Estimates, from a fitted model

For each compound: ML-estimated lattice constant c [Å]; ML-estimated thermal conductivity κ [W/m·K]; ML-estimated volume per atom V₀ [Å³]
P63/mmc Ga0.2Ti2.8AlC2, 20.00 28.5 12.79
P4/nmm BiFSe2Sr, 13.55 1.20 25.0
P4/nmm Sm2Ge2CoAl9, 11.50 17.7 18.21
R-3m K0.8Cs0.2CeS2, 22.49 1.60 29.3
P4/nmm CeCdPS, 12.88 2.29 24.0
I-42d Li0.51Ag0.49GaSe2, 10.98 1.22 23.6
P-3m1 Sr3CaNb2O9, 7.78 2.19 13.88
P-31c InGaSeO6, 7.84 5.7 11.14
R-3m TlBiTeS, 26.41 0.64 30.3
P-3 Cs4GeSb6, 9.60 0.58 43.0
P-6c2 NaCaAs3O9, 10.03 2.49 13.60
P42/mnm Sr3Sc2, 11.28 2.63 41.4
P321 KZnVF6, 6.85 2.13 13.82
I-4 Li2HgI4, 10.62 0.63 34.9
P4/ncc CuNiSn4O10, 11.76 6.5 11.33
P63/m Sr4Co3Ge3O15, 7.51 3.25 12.87
P4/mmm YRhPb5, 7.85 16.0 26.1
P63/mmc Mg0.1Mn0.9As, 8.75 5.0 17.35
P4bm Nd3Ge6N11, 6.23 6.5 13.59
I4/mcm In2Sc, 5.34 22.6 22.6
P-6 Ce2Mn3Li9As7, 6.58 2.46 18.48
I4/mcm Nb5Sb2Al, 5.45 12.1 18.28
I4/mmm LuCu2Ge2, 10.16 35.5 16.30
P4/nmm BiOBr0.3I0.7, 9.32 0.88 23.4
P6/mmm LuGaCo4, 3.874 14.8 13.80
P63/mmc K3Na6AlSb4, 10.85 1.00 31.6
P6/mmm LaTl2Ag3, 5.26 14.6 22.7
P4/mnc Cs4HgI6, 12.58 0.342 48.7
P6/mmm TbCo6Sn6, 8.08 11.5 16.93
I4/mmm Yb11Sn10, 7.60 20.0 27.2
R-3 LiFeF6, 15.09 2.54 11.61
R-3c ZrSn7Ir3, 12.56 2.24 20.5